Surrogate-model predictions for possibly hypothetical materials (not calculations)

Within ML-r2SCAN with HSE06's shift, Ge20Sb59Se21 glass (remark: a learned potential made the glass; this method failed a lab check) is found to have an estimated Tauc optical gap of 0.3 eV.
amorphous Hf69Zr31 oxynitride with 32% N was studied in ML-r2SCAN with HSE06's shift (remark: a learned potential made the glass; this method failed a lab check), where its estimated Tauc optical gap equals 3.5 eV.